Approximate values from a learned model for real and hypothetical materials (not calculations)

[ML-DFT-r2SCAN] Ag4OBi [P4/mmm]: interband ε2 (1 eV) = 15.9
[ML-DFT-r2SCAN] Zr3PdAu2 [Cmmm]: interband ε2 (1 eV) = 28.7
[ML-DFT-r2SCAN] DyPdPb [P-62m]: interband ε2 (1 eV) = 30.7
[ML-DFT-r2SCAN] MgZrPd2As2 [P-3m1]: interband ε2 (1 eV) = 16.9
[ML-DFT-r2SCAN] Sr3Co2Zn4 [C2/m]: interband ε2 (1 eV) = 31.1
[ML-r²SCAN+rVV10] CuGe2Bi5Pd2 [Ibam]: interband ε2 (1 eV) = 49.1
[ML-DFT-r2SCAN] Pd4CAl3 [R3]: interband ε2 (1 eV) = 27.5
[ML-DFT-r2SCAN] CaPt2Sn9 [I41/amd]: interband ε2 (1 eV) = 62
[ML-r²SCAN+rVV10] CoSb4Te7 [P-3m1]: interband ε2 (1 eV) = 35.6
[ML-DFT-r2SCAN] La3Ni2Sn4 [C2/m]: interband ε2 (1 eV) = 23.5
[ML-DFT-r2SCAN] SrPd8Al4 [I4/mmm]: interband ε2 (1 eV) = 34.9
[ML-DFT-r2SCAN] MnGaN2 [P63/mmc]: interband ε2 (1 eV) = 11.1
[ML-DFT-r2SCAN] MnCo2Si2 [I4/mmm]: interband ε2 (1 eV) = 28.0
[ML-DFT-r2SCAN] Y2Au7Al [P-4m2]: interband ε2 (1 eV) = 35.5
[ML-DFT-r2SCAN] Cr4NiGe2 [R-3m]: interband ε2 (1 eV) = 25.2
[ML-DFT-r2SCAN] Mg3Yb2Ga4 [C2/m]: interband ε2 (1 eV) = 39.3
[ML-DFT-r2SCAN] Mg3GaAg2IrAu5 [Cm]: interband ε2 (1 eV) = 44.6
[ML-DFT-r2SCAN] Sr5Ga6 [Cmmm]: interband ε2 (1 eV) = 15.9
[ML-DFT-r2SCAN] CaGeAs2 [R-3m]: interband ε2 (1 eV) = 14.9
[ML-DFT-r2SCAN] LaCo [Pm-3m]: interband ε2 (1 eV) = 29.7
[ML-DFT-r2SCAN] Hf2Fe4C5 [R-3m]: interband ε2 (1 eV) = 35.5
[ML-r²SCAN+rVV10] Sn4PoSe3 [Pm-3m]: interband ε2 (1 eV) = 32.4
[ML-DFT-r2SCAN] Mn3Ru4In [Pmmm]: interband ε2 (1 eV) = 43.1
[ML-DFT-r2SCAN] Sc2PTe [P6_3/mmc]: interband ε2 (1 eV) = 4.77
[ML-DFT-r2SCAN] La2Ru3Cr [R-3m]: interband ε2 (1 eV) = 54.8
[ML-DFT-r2SCAN] Hf5Ga4 [P-1]: interband ε2 (1 eV) = 31.1
[ML-DFT-r2SCAN] Sc3GaAl [Cmcm]: interband ε2 (1 eV) = 26.6
[ML-r²SCAN+rVV10] Sr2La3Si3Sn9 [P3_221]: interband ε2 (1 eV) = 34.9
[ML-DFT-r2SCAN] TaNi2B2 [P2/c]: interband ε2 (1 eV) = 36.9
[ML-DFT-r2SCAN] VWMo14 [Cmmm]: interband ε2 (1 eV) = 21.3
[ML-DFT-r2SCAN] BaYGa3 [Cmcm]: interband ε2 (1 eV) = 20.3
[ML-DFT-r2SCAN] La2PdSc3Al4 [P-4m2]: interband ε2 (1 eV) = 36.1